Estimates for ideal, clean interfaces

Q: What does ML-estimated r2SCAN+rVV10 give for I-42d MgGeP₂(001)/Fm-3m NaBr(100)?
A: The separation work is 0.4 J m⁻².

Task: estimate the ML-estimated r2SCAN+rVV10 result for Pmc2₁ ScAlN₂(100) [wurtzite (11-20)]/P3₁21 Se(10-10).
Answer: separation work 0.83 J m⁻²

Task: estimate the ML-estimated r2SCAN+rVV10 result for Pnnm Zr2Se(010) on P63/mmc K3Sb(10-10) (remark: this method failed a lab check: work of separation).
Answer: separation work 0.71 J m⁻²

Task: estimate the ML-estimated r2SCAN+rVV10 result for Cmcm SrSn(001)/Fm-3m CdF₂(111) (remark: this method failed a lab check: work of separation).
Answer: separation work 1.31 J m⁻²

Q: What does ML-estimated r2SCAN+rVV10 give for P6₃/mmc WB₂(10-12)/P6₃/mmc V₂GaC(0001)?
A: The separation work is 5.22 J m⁻².

Task: estimate the ML-estimated r2SCAN+rVV10 result for BeO(10−10) with a Sc(0001) overlayer (remark: this method failed a lab check: a work of adhesion's change between two substrates).
Answer: ideal work of separation (W_sep) 1.01 J m⁻²

Q: What does ML-estimated r2SCAN+rVV10 give for Fm-3m NbN(100)/P-3m1 Hf₂N₂S(0001) (remark: this method failed a lab check: work of separation)?
A: The separation work is 2.07 J m⁻².

Q: What does ML-estimated r2SCAN+rVV10 give for P6₃/mmc Hf₂S(0001)/Fm-3m K₂O(111) (remark: this method failed a lab check: work of separation)?
A: The separation work is 0.74 J m⁻².